Machine-learning estimates, not calculations

Calculations on Fm-3m Ir(100) on Pmmn Cu3Sn(100) with ML-r2SCAN+rVV10 yield a work of separation of 4.18 J/m². Calculations on a copper(110)/lanthanum fluorosulfide (101) junction with ML-r2SCAN+rVV10 (remark: this method failed a lab check: work of separation) yield a work of separation of 1.2 J/m². With ML-r2SCAN+rVV10, we obtain for a ruthenium dioxide (101)/silver indium sulfide (110) junction (remark: this method failed a lab check: work of separation) a work of separation of 0.8 J/m². With ML-r2SCAN+rVV10, we obtain for Fm-3m ThP(100) on Fd-3m Ti2C(100) a work of separation of 2.25 J/m². Calculations on an yttrium sulfide (10-1)/barium zinc oxysulfide (010) junction with ML-r2SCAN+rVV10 yield a work of separation of 0.87 J/m². Calculations on P-6m2 TaN(10-11) on Pm-3m TlBr(110) with ML-r2SCAN+rVV10 (remark: this method failed a lab check: work of separation) yield a work of separation of 1.71 J/m². With ML-r2SCAN+rVV10, we obtain for a CuAu(110)/Sr4P2O(110) junction (remark: this method failed a lab check: work of separation) a work of separation of 1.11 J/m². Calculations on Pnma IrSi(011) on R3m Sb2TeSe2(0001) with ML-r2SCAN+rVV10 (remark: this method failed a lab check: work of separation) yield a work of separation of 0.62 J/m².